Machine-learning estimates, not calculations

rhombohedral BaTiF6(01-12) with a monoclinic La2SiO5(10-1) overlayer
functional: ML-estimated r2SCAN+rVV10
work of separation: 0.81 J m⁻²